Surrogate-model predictions (not simulated directly).

crystal, space group, case, method, remark, transition level above valence band (0/-1) [eV]
Ca3Ga2P4, C2/c, Na on Ca's site, ML-DD-RSH-CAM, further charges may be stable, 0.00
Cd3BeSe4, P-43m, Se vacancy, ML-r²SCAN with HSE06 band edges, further charges may be stable, 2.22
germanium disulphide, #14, Ge antisite on the S site, ML-DFT-HSE06, further charges may be stable, 2.45
YScN2, P4/mmm, Y vacancy, ML-r²SCAN with HSE06 band edges, further charges may be stable, 0.23
potassium aluminum germanide KAlGe, #216, Al antisite on the Ge site, ML-DFT-HSE06, further charges may be stable, 0.26
silver copper sulfide AgCu3S2, #72, S antisite on the Ag site, ML-DFT-HSE06, further charges may be stable, 0.52
gallium aluminum nitride GaAl7N8, #8, C substitutional on N, ML-DFT-HSE06, further charges may be stable, 1.65
GeSb4Se7, #164, Sb vacancy, ML-DFT-HSE06, further charges may be stable, 0.00
LHO, #227, N substitutional on O, ML-r²SCAN with HSE06 band edges, further charges may be stable, 1.90
BiGaO2(CO3), #14, Sr substitutional on O, ML-DFT-HSE06, further charges may be stable, 3.72
zirconium tin sulfide Zr3Sn2S8, #12, Nb substitutional on Zr, ML-DD-RSH-CAM, further charges may be stable, 1.02
Li2CdGeSe4, #121, Cd antisite on the Ge site, ML-DFT-HSE06, further charges may be stable, 0.78
Al3Ga2SI9, #21, Ag substitutional on Ga, ML-DFT-HSE06, further charges may be stable, 2.53
dicalcium germanate, #227, Dy substitutional on Ge, ML-r²SCAN with HSE06 band edges, further charges may be stable; 4f levels left out, 1.25
C10H4O2S4, #2, Si substitutional on H, ML-DD-RSH-CAM, further charges may be stable, 2.34
Cd2(BO3)Br, P321, O on Br's site, ML-DFT-HSE06, further charges may be stable, 1.70
B2SO6, #72, Be substitutional on B, ML-DFT-HSE06, further charges may be stable, 1.14
Cu3Ga3Te4Se2, #5, Cr substitutional on Ga, ML-r²SCAN+rVV10 with HSE06 band edges, further charges may be stable, 0.67
Rb3MgCd2F9, P-3m1, Fe on Mg's site, ML-r²SCAN with HSE06 band edges, further charges may be stable, 6.30
tantalum ruthenium platinum antimonide Ta2RuPtSb2, #122, Ta vacancy, ML-r²SCAN with HSE06 band edges, further charges may be stable, 0.56
AgCuInGaTe4, #82, Pd substitutional on In, ML-DFT-HSE06, further charges may be stable, 0.20
InGa2Sb3, Cc, Al on In's site, ML-DD-RSH-CAM, further charges may be stable, 0.96
phosphoric anhydride, #62, Mg substitutional on O, ML-r²SCAN+rVV10 with HSE06 band edges, further charges may be stable, 5.51
ZnSiAsP, #24, Ga substitutional on Si, ML-r²SCAN with HSE06 band edges, further charges may be stable, 0.02
strontium titanium trioxide, #2, Al substitutional on Ti, ML-r²SCAN with HSE06 band edges, further charges may be stable, 1.46
Cu2ZnGeSe2S2, #31, Al substitutional on Ge, ML-DFT-HSE06, further charges may be stable, 0.06
lutetium orthoniobate, #15, H interstitial, ML-DD-RSH-CAM, further charges may be stable, 5.10
strontium aluminum arsenide Sr3AlAs3, #64, Li substitutional on Sr, ML-DFT-HSE06, further charges may be stable, 0.19
ZnInAsS, R3m, As on S's site, ML-DFT-HSE06, further charges may be stable, 0.01
BaZrO3, Pm-3m, Nb on Zr's site, ML-DFT-HSE06, further charges may be stable, 4.33
lead zirconate titanate 50/50, #99, Ta substitutional on Zr, ML-r²SCAN with HSE06 band edges, further charges may be stable, 3.44
Ga2SeS2, I41md, Se vacancy, ML-DD-RSH-CAM, further charges may be stable, 2.82